Machine-learning estimates for known or invented materials (not simulated directly)

Calculations on rhombohedral CaY2S4 (#166) with ML-r2SCAN and r2SCAN+rVV10 yield an electronic permittivity of 5.17.
Calculations on Br on Se's site in AgCuFe2Se4 (I-4) with ML-HSE06 (remark: further charges may be stable) yield a transition level above valence band (0/-1) of 1.27 eV.
With ML-r2SCAN, we obtain for the orthorhombic PtAu2Zn4 (110) surface (#65) a work function of 4.38 eV.
Calculations on the v_Ni defect in monoclinic Cs4Ni2Te5S (#5) with ML-r2SCAN+rVV10 with HSE06 band edges (remark: further charges may be stable) yield a transition level above valence band (0/-1) of 0.78 eV.